Estimates for ideal, clean interfaces

crystal; method; W_sep [J m⁻²]
HoHg(100) on top of Pd₄Se(001); ML-predicted r²SCAN+rVV10; 4.35